Predictions of a model fitted to DFT for known or invented materials

ML-HSE06 hybrid DFT run on TaMnCr8Ga2S16 [F-43m] finished: estimated E_gap = 0.0 eV
ML-HSE06 hybrid DFT run on tin(IV) fluoride (SnF4) [P2/m] finished: estimated E_gap = 5.7 eV
ML-G0W0 with spin-orbit coupling run on Mg4Mn8Zn4OTe15 [P1] finished: estimated E_gap = 2.3 eV
ML-HSE06 hybrid DFT run on Sn2Ge2S7O [I-4] finished: estimated E_gap = 2.9 eV
ML-HSE06 hybrid DFT run on Si2Te3 [R3] finished: estimated E_gap = 2.4 eV
ML-DD-r²SCANH with spin-orbit coupling run on Cd2Se3S [P21] finished: estimated E_gap = 1.7 eV
ML-DD-RSH-CAM with spin-orbit coupling run on RbRhSeS [R3m] finished: estimated E_gap = 2.0 eV
ML-HSE06 hybrid DFT run on AcVO4 [Pnma] finished: estimated E_gap = 5.3 eV